Estimated by a model fitted to DFT

{"formula": "monoclinic HfO2", "case": "nearest-neighbour pair of a single As atom replacing Hf and the B_Hf substitutional defect", "xc": "ML-estimated HSE06", "binding energy evaluated at mid-gap [eV]": 0.89}
{"formula": "Al2O3", "sg": "R-3c", "case": "P migration by the vacancy mechanism, corundum, on O's site, paired with a vacancy of O, charge -1", "xc": "ML-estimated r2SCAN", "energy barrier for diffusion (excluding formation) [eV]": 4.88}
{"formula": "4H-SiC", "sg": "P63mc", "case": "Ga on Si's site next to Zn on Si's site", "xc": "ML-HSE06", "energy released by the reaction Ga_Si(-1) + Zn_Si(-1) → Ga_Si–Zn_Si(-2) [eV]": -0.34}
{"formula": "β-Ga2O3", "case": "Sc occupying one Ga site and the Zn_Ga substitutional defect side by side", "xc": "ML-HSE06", "energy released by the reaction Sc_Ga(0) + Zn_Ga(0) → Sc_Ga–Zn_Ga(0) [eV]": 0.06}
{"formula": "alpha-quartz SiO2", "sg": "P3221", "case": "vacancy of Si next to interstitial H", "xc": "ML-HSE06", "defect-pair binding energy for v_Si(-1) + H_i(+1) → v_Si–H_i(0) [eV]": 3.61}